Machine-learning estimates, not calculations

| Formula | Method | Remark | Ideal work of separation [J/m²] |
|---|---|---|---|
| Im-3m W(110) on Pnma NiGe(001) | ML-predicted r2SCAN+rVV10 | - | 3.7 |
| cubic PbTe(100)/tetragonal SnO$_{2}$(100) interface | ML-predicted r2SCAN+rVV10 | - | 0.5 |
| Ru(0001) on N-ended Ti3AlN(001) (antiperovskite structure) | ML-predicted r2SCAN+rVV10 | this method has passed no lab check, and failed one on pairs that react | 4.5 |
| orthorhombic TiSi(001)/orthorhombic HfGe$_{2}$(010) interface | ML-predicted r2SCAN+rVV10 | - | 2.7 |
| tetragonal TiAl(001)/hexagonal ScB$_{2}$(0001) interface | ML-predicted r2SCAN+rVV10 | - | 7.9 |
| trigonal NiTe$_{2}$(0001)/cubic MgAu(110) interface | ML-predicted r2SCAN+rVV10 | - | 1 |
| P21/m TaSe3(10-1) on P-3m1 SrZn2P2(0001) | ML-predicted r2SCAN+rVV10 | this method failed a lab check: work of separation | 0.4 |
| cubic Li(111)/cubic TiTc(111) interface | ML-predicted r2SCAN+rVV10 | - | 2.3 |
| tetragonal CoGa$_{3}$(111)/orthorhombic BaSi$_{2}$O$_{5}$(100) interface | ML-predicted r2SCAN+rVV10 | this method failed a lab check: work of separation | 0.7 |
| P6422 TaSi2(0001) on R-3m BaSiF6(11-20) | ML-predicted r2SCAN+rVV10 | this method failed a lab check: work of separation | 0.6 |
| CuAu(101) on ReB2(10−10) (rhenium diboride structure) | ML-predicted r2SCAN+rVV10 | this method has passed no lab check, and failed one on pairs that react | 3.3 |
| cubic Ir(111)/hexagonal SrPd$_{5}$(10$\bar{1}$0) interface | ML-predicted r2SCAN+rVV10 | - | 3.5 |
| Im-3m Nb(100) on Fd-3m La2Sn2O7(100) | ML-predicted r2SCAN+rVV10 | this method failed a lab check: work of separation | 3 |
| Cmmm Nb5B6(010) on Fd-3m Ag2MoO4(110) | ML-predicted r2SCAN+rVV10 | this method failed a lab check: work of separation | 3 |
| tetragonal TaRu(101)/tetragonal CuInTe$_{2}$(103) interface | ML-predicted r2SCAN+rVV10 | this method failed a lab check: work of separation | 2.2 |
| hexagonal La(0001)/tetragonal VNi$_{3}$(112) interface | ML-predicted r2SCAN+rVV10 | - | 3.4 |